Surrogate-model predictions

## polar orthorhombic HfO2, complex of Al substituting for Hf and an extra, interstitial Be atom
ML-predicted HSE06 results
binding energy for all-neutral constituents: 3.75 eV